Output of a DFT surrogate for possibly hypothetical materials

When the copper mercury aluminum telluride CuHg2AlTe4 (#12) is calculated with ML-r²SCAN, the electron effective mass is 0.127 m_e.
When WGe2 on AlGaN2(000-1) is calculated with ML-r²SCAN, the interface energy is 2.13 J/m².
We ran ML-PBEsol on NaAu2Sb2 (C2/m) and found that its shear modulus is 16.1 GPa.
We ran ML-HSE06 on KCu2SiBS5 (#38) and found that its estimated band gap is 3.03 eV.
We ran ML-r2SCAN+rVV10 with HSE06 band edges on P42/mnm CoGa3(001) on I-42d ZnSiAs2(110) (remark: this method failed a lab check) and found that its electron barrier is 1.13 eV.
When a (150) slab of Cs3Pt2 intermetallic (#71) is calculated with ML-PBEsol, the work function is 1.81 eV.
When Li2MgCdP2 (P-4m2) is calculated with ML-r²SCAN, the mean lattice thermal conductivity with one isotope of each element at 300 K by the Boltzmann equation in r2SCAN is 4.1 W/(m K).
We ran ML-r2SCAN on a learned potential's paths on migration of the Rh interstitial in TiRhAg intermetallic (#63) (path: the easiest) and found that its migration barrier is 0.62 eV.
When HoCo2Ga3 (Cmcm) is calculated with ML-r²SCAN (remark: 4f levels left out), the estimated band gap is 0.00 eV.
When YGa3(BO3)4 (#155) is calculated with ML-HSE06, the estimated band gap is 6.77 eV.
We ran ML-r2SCAN+rVV10 on the cesium thorium sulfide Cs2Th2S5 (#64) and found that its formation energy is -2.05 eV/atom.
When W6Cu7 intermetallic (#68) is calculated with ML-r²SCAN, the shear modulus is 99 GPa.
When a (211) slab of niobium arsenide Nb3As (#223) is calculated with an ML model of the study of adsorption in HSE06+D4 (starting from r2SCAN's structures), the adsorption energy of O by HSE06+D4 is -2.72 eV.
When Ac2HPO2 (#44) (temperature: 300) is calculated with ML-r²SCAN, the mean lattice thermal conductivity with one isotope of each element at 300 K by the Boltzmann equation in r2SCAN is 6.6 W/(m K).
When Ac2SeBr4 (#139) is calculated with ML-r2SCAN+rVV10, the estimated band gap is 2.97 eV.
We ran ML-HSE06 + spin-orbit coupling on Al0.4375Ga0.5625As0.4375Sb0.5625/GaAs on GaAs(001) (remark: this method failed a lab check) and found that its hole barrier from the first layer into the second is 0.55 eV.
We ran ML-HSE06 + spin-orbit coupling on In0.5625Al0.4375As/MgS0.4375Te0.5625 on In0.75Al0.25As(110) (remark: this method failed a lab check) and found that its electron barrier from the first layer into the second is 0.93 eV.
We ran ML-r2SCAN+rVV10 with HSE06 band edges on NbC(100) on Lu2Ti2O7(100) (remark: this method failed a lab check) and found that its electron barrier is 0.73 eV.
We ran ML-r²SCAN on Pr2MoB2O9 (#2) and found that its electronic permittivity is 3.66.
When a (111) slab of Ti4Ge4Sb3As (#99) is calculated with an ML model of the study of adsorption in HSE06 (starting from r2SCAN's structures), the adsorption energy of CO by HSE06 is -1.16 eV.
We ran ML-r²SCAN on Hf18V8GaSn3Pt3 (#111) and found that its shear modulus is 60 GPa.
When the hafnium iron ruthenium carbide HfFe2RuC (#123) is calculated with ML-r²SCAN, the formation energy is -0.16 eV/atom.
When SnTe2Se (#63) is calculated with ML-r2SCAN, from the Fermi surface, the mean plasma frequency is 3.91 eV.
We ran ML-r²SCAN on the yttrium rhodium silicide Y2Rh2Si (#71) and found that its bulk modulus is 122 GPa.
When AlAs0.625P0.375/In0.6875Ga0.3125P on GaAs(001) is calculated with ML-HSE06 + spin-orbit coupling (remark: this method failed a lab check), the electron barrier from the first layer into the second is 0.01 eV.
When amorphous Al20.5Zr8.6Ti4.9Lu3.4O62.7 is calculated with ML-r2SCAN+rVV10 (remark: a learned potential made the glass), the Young's modulus is 140 GPa.
When SrB12H12 (#159) is calculated with ML-r²SCAN, the electronic permittivity is 2.88.
When amorphous Si–Ta–O–N (24.9 at.% Si, 10.7 at.% Ta, 40.6 at.% O and 23.9 at.% N) is calculated with an ML model of a learned potential, the density is 4.32 g/cm³.
When ReY on amorphous Al2O3 is calculated with ML-r²SCAN (remark: a learned potential made the glass; this method failed a lab check), the effective work function is 3.34 eV.
When a (101) slab of platinum rhodium germanide Pt2RhGe (#140) is calculated with ML-r²SCAN, the surface energy is 1.69 J/m2.
We ran ML-r2SCAN+rVV10 on K2Pt(110) on CuGaS2(110) (remark: this method failed a lab check) and found that its work of separation is 1.01 J/m².
When the interface between TaMoN and InAlAs2(001) is calculated with ML-r²SCAN, the interface energy is 0.37 J/m².